Estimated by a model fitted to DFT

When tetragonal LaOBr (001) covered by cubic GaAs (100) is calculated with estimated r2SCAN+rVV10, the work of separation is 0.43 J/m².

We ran estimated r2SCAN+rVV10 on cubic ZnS (100) covered by hexagonal LaGa₂ (0001) (remark: this method failed a lab check: work of separation) and found that its work of separation is 1.91 J/m².